| Crystal | Space group | Functional | Remark | Maximum zone-center phonon frequency (no LO-TO splitting) [cm-1] |
|---|---|---|---|---|
| GaPd2Sn | Pnma, no. 62 | ML-r²SCAN | without LO-TO splitting | 230 |